Properties predicted by machine learning for known or invented materials (not first-principles results)

ZrC/CdZnTe2 (001) interface
functional: ML-r2SCAN
interfacial energy σ: 0.57 J/m²

rhombohedral sodium mercury titanium sulfide Na4HgTi3S8 in R-3m
functional: ML-r2SCAN
elastic shear modulus: 30.9 GPa

amorphous MgZnO2 on SiGe
functional: ML-r2SCAN with hybrid band edges, after melting in r2SCAN
remark: this method failed a lab check
conduction-edge offset (barrier for electrons): 0.39 eV

amorphous Nb73Ta27 oxynitride with 49% N
functional: ML-r2SCAN+rVV10
remark: a learned potential made the glass
density (d): 6.09 g cm⁻³

monoclinic B1 S1 Se2 Tl3(100) surface in P2_1/m
functional: ML-r2SCAN+rVV10
E_surf: 0.24 J/m²

glassy SiO2–TiO2 (89 mol% SiO2, 11 mol% TiO2)
functional: ML-r2SCAN
remark: a learned potential made the glass
static relative permittivity: 4.30

monoclinic B3 In1 S4 in P2_1/m
functional: ML-HSE06
estimated E_gap: 2.09 eV

monoclinic F3 Na1 O8 Pr2 S2 in C2/c
functional: ML-r2SCAN
static dielectric constant κ: 9.3

trigonal calcium bismuth oxide CaBi2O6 in P-31m, hydrogen interstitial (H_i)
functional: an ML model of the study of a defect (r2SCAN, against HSE06's band edges)
remark: further charges may be stable
E_f(defect) at EF = (EV + EC)/2 for the most favorable chemical potentials: -0.42 eV

triclinic Se12 Si2 Sn4 U2 Y1 in P-1
functional: ML-HSE06
estimated E_gap: 1.63 eV

rhombohedral elemental sulfur (S) in R-3, (11-20) surface plane, from the bulk band edges
functional: ML-r2SCAN+rVV10
IP: 5.84 eV

trigonal Ba3 N8 O6 P6 in P-3
functional: ML-r2SCANh
remark: without LO-TO splitting
maximum zone-center phonon frequency (no LO-TO splitting): 1236 cm⁻¹

Sr3V2O6 in P-1
functional: ML-r2SCAN+U
bulk modulus B: 117 GPa

amorphous SiO2/HfO2 with a mixed-oxide dipole layer (75% Mo, 25% Bi)
functional: ML-r2SCAN
remark: a learned potential made the glass; this method failed a lab check; the HfO2 is largely crystalline
ΔVt: -0.406 V

tetragonal copper hafnium fluoride Cu2HfF8 in I422
functional: ML-r2SCAN+U
average electron effective mass: 15.4 m_0

Ba3Mg3Cr4O16 in P21/m
functional: ML-r2SCAN+U
average electron effective mass: 16.4 m_0